Learned estimates of DFT results for materials that may not exist

| Compound | Theory | Remark | Estimated Tauc gap [eV] |
|---|---|---|---|
| glassy (Ta2O5)0.542(MgO)0.333(La2O3)0.125 | ML-r2SCAN with HSE06's shift | a learned potential made the glass; this method failed a lab check | 4.87 |
| amorphous Hf77Si18Zr5 oxynitride with 44% N | ML-r2SCAN with HSE06's shift | a learned potential made the glass; this method failed a lab check | 3.52 |
| glassy Sb6Te26Se68 | ML-r2SCAN with HSE06's shift | a learned potential made the glass; this method failed a lab check | 0.93 |
| glassy Mg13Sb33Se47S7 | ML-r2SCAN with HSE06's shift | a learned potential made the glass; this method failed a lab check | 1.54 |
| glassy (Al2O3)0.64(P2O5)0.36 | ML-r2SCAN with HSE06's shift | a learned potential made the glass; this method failed a lab check | 6.65 |
| amorphous P44Sb21Te24S11 | ML-r2SCAN with HSE06's shift | a learned potential made the glass; this method failed a lab check | 0.62 |
| glassy (CaO)0.503(SiO2)0.404(Al2O3)0.093 | ML-r2SCAN with HSE06's shift | a learned potential made the glass; this method failed a lab check | 6.10 |
| glassy (La2O3)0.55(B2O3)0.34(Ta2O5)0.11 | ML-r2SCAN with HSE06's shift | a learned potential made the glass; this method failed a lab check | 5.45 |
| glassy Si0.67La0.22Y0.11O0.898N0.624 | ML-r2SCAN with HSE06's shift | a learned potential made the glass; this method failed a lab check | 4.62 |
| glassy (SiO2)0.503(CaO)0.366(Al2O3)0.047(ZrO2)0.084 | ML-r2SCAN with HSE06's shift | a learned potential made the glass; this method failed a lab check | 5.96 |
| glassy (SnO2)0.77(MgO)0.23 | ML-r2SCAN with HSE06's shift | a learned potential made the glass; this method failed a lab check | 2.50 |
| glassy (Nb2O5)0.467(TiO2)0.361(Ta2O5)0.172 | ML-r2SCAN with HSE06's shift | a learned potential made the glass; this method failed a lab check | 4.16 |
| glassy Si0.8Ca0.2O1.354N0.297 | ML-r2SCAN with HSE06's shift | a learned potential made the glass; this method failed a lab check | 5.83 |
| amorphous Si51Ti27Zr22 oxide | ML-r2SCAN with HSE06's shift | a learned potential made the glass; this method failed a lab check | 4.60 |
| glassy Sn6Ge40Se54 | ML-r2SCAN with HSE06's shift | a learned potential made the glass; this method failed a lab check | 1.03 |
| glassy Hf0.87B0.13O0.774N0.774 | ML-r2SCAN with HSE06's shift | a learned potential made the glass; this method failed a lab check | 3.30 |